Approximate values from a learned model for materials that may not exist (not first-principles results):

Crystal	Space group	Theory	ε∞
TiZrMg2O6	P21/c, No. 14	ML-r2SCAN meta-GGA	4.73